compound	space group	theory	maximum Drude plasma frequency [eV]
Ca4LaAg5	P4/mmm, tetragonal	ML-r²SCAN	4.92
Ti3Zn2Si2	Cmmm, orthorhombic	ML-r²SCAN	3.36
Ta2NbTe6	C2/m	ML-r2SCAN+rVV10	3.03
Mg2Sr3As3	P63/mcm	ML-r2SCAN+rVV10	1.47
La4CoAu3	Pmm2	ML-r²SCAN	3.45
RaSrSc4P3O2	R3m, rhombohedral	ML-r²SCAN	2.93
SrAl3In	I4mm, tetragonal	ML-r²SCAN	4.98
La3Cu2Ge9	Immm, orthorhombic	ML-r²SCAN	4.44